ML estimates (not calculations)

When In0.5Ga0.5As/In0.25Ga0.75As on Zn0.25Cd0.75Se(001) is calculated with ML-HSE06 with spin–orbit coupling (remark: this method failed a lab check), the hole barrier from the first layer into the second is -0.1 eV.
When the InAs/Cd0.1875Mg0.8125Se0.75Te0.25 heterojunction, strained to InP (001) is calculated with ML-HSE06 with spin–orbit coupling (remark: this method failed a lab check), the hole barrier from the first layer into the second is 1.1 eV.